Surrogate-model predictions for real and hypothetical materials (not first-principles results)

formula	symmetry	functional	remark	estimated absorption onset relative to the band gap [eV]
Cr₂Te₂P₂Se₃S₃	R3̄, No. 148	ML-r2SCAN+rVV10 shifted to the HSE06 gap	-	0.199
Nd₂GeB₂O₈	Pbcn, No. 60	ML-r2SCAN shifted to the HSE06 gap	4f levels left out	0.255
Ba₄Sr₄YBiO₁₈	P222, No. 16	ML-r2SCAN shifted to the HSE06 gap	-	0.232
C₁₀H₁₆I₂N₂Se₄	P2₁/c, No. 14	ML-r2SCAN+rVV10 shifted to the HSE06 gap	-	0.066
Li₂SnCeI₈	R3̄, No. 148	ML-r2SCAN+U+rVV10 shifted to the HSE06 gap	-	0.134
CuFeTeO₅F	Pna2₁, No. 33	ML-r2SCAN+U shifted to the HSE06 gap	-	0.150
Ba2CaS3	P-3m1	ML-r2SCAN+rVV10 shifted to the HSE06 gap	-	0.373
SbPS₄	C2, No. 5	ML-r2SCAN+rVV10 shifted to the HSE06 gap	-	0.222
K₅CdP₂I	P6₃/mmc, No. 194	ML-r2SCAN shifted to the HSE06 gap	-	0.208
SrCu(SeO₄)₂	P1̄, No. 2	ML-r2SCAN shifted to the HSE06 gap	-	0.123
AsO2(OC)	P1	ML-r2SCAN shifted to the HSE06 gap	-	0.224
Ba₄SbPBr₂	P2/m, No. 10	ML-r2SCAN+rVV10 shifted to the HSE06 gap	-	0.081
MgCoPtF₆	P312, No. 149	ML-r2SCAN+U shifted to the HSE06 gap	-	0.142
Nd2InVO6	C2/m	ML-r2SCAN+U shifted to the HSE06 gap	4f levels left out	0.604
Ba₇TiN₆	Ibam, No. 72	ML-r2SCAN shifted to the HSE06 gap	-	0.361
RbScNb₂O₇	Imma, No. 74	ML-r2SCAN shifted to the HSE06 gap	-	0.418
Ag₂Be₃Cl₈	C2/m, No. 12	ML-r2SCAN shifted to the HSE06 gap	-	0.460
SmCrO₃	Pnma, No. 62	ML-r2SCAN+U shifted to the HSE06 gap	4f levels left out	0.281
CsCr(NH₃)₆(ClO₄)₂Cl₂	R3̄, No. 148	ML-r2SCAN+U+rVV10 shifted to the HSE06 gap	-	0.547
C16H14O4	P-1	ML-r2SCAN+rVV10 shifted to the HSE06 gap	-	0.073
Sr₄Pu₂As₆Br₃Cl₃	P1̄, No. 2	ML-r2SCAN+rVV10 shifted to the HSE06 gap	-	0.144
Ag₃CrS₃	Iba2, No. 45	ML-r2SCAN+rVV10 shifted to the HSE06 gap	-	0.281
CsAg₂Br₃	Cmcm, No. 63	ML-r2SCAN+rVV10 shifted to the HSE06 gap	-	0.226
KLiHgF6	P312	ML-r2SCAN shifted to the HSE06 gap	-	0.039
Ag₂SbTeI₇Cl₆	Fm3̄m, No. 225	ML-r2SCAN+rVV10 shifted to the HSE06 gap	-	0.432
KSb₃S₅	P3₁, No. 144	ML-r2SCAN shifted to the HSE06 gap+SOC	-	0.114
KBS₂	R3̄c, No. 167	ML-r2SCAN shifted to the HSE06 gap	-	0.164
Bi₂MoO₅Cl₂	P2/c, No. 13	ML-r2SCAN+rVV10 shifted to the HSE06 gap	-	0.377
LaH₂Br	R3̄m, No. 166	ML-r2SCAN+rVV10 shifted to the HSE06 gap	-	0.271
BaMnF₄	I4₁/amd, No. 141	ML-r2SCAN+U shifted to the HSE06 gap	-	1.296
SnAs₄Se₇	P2₁/m, No. 11	ML-r2SCAN+rVV10 shifted to the HSE06 gap	-	0.258
Cs2NaK3As2	Pm	ML-r2SCAN+rVV10 shifted to the HSE06 gap	-	0.280